The numbers that follow are not calculations or measurements: all are machine-learned estimates of what the specified method would give. Some random noise has been added.

Based on estimated HSE06, the total binding energy (energy released on assembling the neutral cluster from isolated neutral defects) for a cluster of two Te and two B substituted next to a vacancy in diamond cubic Si (Fd-3m) is estimated at 7.5 eV.
Note that the estimated HSE06 Eb (positive if bound) for neutral defects for W on Ga's site next to interstitial Al in wurtzite GaN (P63mc) is about -0.5 eV.
Note that the estimated HSE06 binding energy (positive if they attract) (between neutral defects) for a vacancy of O next to Pd on La's site in hexagonal La2O3 (P-3m1) is 1.38 eV.
The estimated r2SCAN value of the work of adhesion (energy per area to part the interface into relaxed surfaces, leaving the impurity where the energy is lower) for BaSO₄(100) (baryte structure) coated with Ru(0001), with an amount of Cl equivalent to 0.38 ML at the boundary (remark: not checked against measurements) is 0.09 J m⁻².
Estimated r2SCAN puts the interfacial segregation energy for the Ti₅Sn₃ (relaxed from COD 1541129)/Si(111) interface with an extra Li atom between lattice sites (remark: an idealized interface) at -0.7 eV.
Using estimated HSE06, we find that the pairing energy for neutral pair from neutral constituents (positive if bound) for Ag<sub>i</sub>–Te<sub>P</sub> in GaP is 0.1 eV.
In the estimated HSE06 description of B at an interstitial site next to Nb at an interstitial site in diamond cubic Si, the binding energy E$_{b}$ for neutral defects (positive = bound) is about 1.88 eV.
Evaluating the relaxed separation energy per unit area for an overlayer of Ag(111) on SiO₂(111) (α-cristobalite structure) with a sheet density of 5.7e14 S atoms per cm² at the buried interface (remark: not checked against measurements) with estimated r2SCAN gives 0.2 J m⁻².
Next is the Al(111)/Li₂O(111) (antifluorite structure) boundary decorated with C impurities at 7.9e14 cm⁻² (remark: this method failed a lab check: a work of adhesion's change between two substrates), where estimated r2SCAN+rVV10 puts the relaxed work of separation (impurity left on the energetically preferred surface) at 0.89 J m⁻².
With estimated HSE06, the total binding energy (energy released on assembling the neutral cluster from isolated neutral defects) for the dopant-decorated vacancy Se2V in Si is about 5.5 eV.
Modelling Ti-terminated TiB₂(0001) (aluminium diboride structure) coated with Au(111), with 0.57 ML of Cl at the boundary (remark: not checked against measurements) with estimated r2SCAN, one finds that the impurity-modified work of separation is 0.3 J m⁻².
This section concerns Ag(111) bonded to Ta-terminated TaB₂(0001) (aluminium diboride structure) with an amount of N equivalent to 1/3 ML in between (remark: not checked against measurements), whose relaxed adhesion energy (work per area to split the interface, minimized over which surface keeps the impurity) in estimated r2SCAN is about 1.85 J m⁻².
The estimated r2SCAN prediction for the best-site segregation energy (interface minus semiconductor interior) of a single Ta interstitial at the interface between V₂Ga₅ and SiGe(001) (remark: an idealized interface) is -1.59 eV.
The value we adopt for the estimated r2SCAN interfacial segregation energy of O at an interstitial site at the interface of Si(001) with an overlayer of Cr₃Ga (remark: an idealized interface) is -0.8 eV.
Method: estimated HSE06; property: total association energy (energy released when the vacancy and all dopants come together, all species neutral); structure: the Bi2Be2V cluster in Si (silicon); value: 7.3 eV.
The work of adhesion (energy per area to part the interface into relaxed surfaces, leaving the impurity where the energy is lower) obtained with estimated r2SCAN for a layer of Ga(010) on a substrate of TiO₂(110) (rutile structure) with Cl at 7.0 atoms per nm² sandwiched between them (remark: not checked against measurements) is 0.4 J m⁻².
The table lists the estimated HSE06 association energy (neutral defects, isolated defects minus complex) for a complex of the Ga vacancy and In-site Sb in CuAu-I ordered In0.5Ga0.5As (P-4m2, an ordered alloy) as 1.7 eV.
